Estimated by a model fitted to DFT

ML-HSE06 run on sinoite (Si2N2O), one Cr atom in an interstitial position and an extra H atom between lattice sites side by side finished: charge-neutral pair binding energy = 2.57 eV
ML-estimated r2SCAN run on WS2, interstitial P atom with charge +1, bulk 2H finished: activation energy for migration = 0.96 eV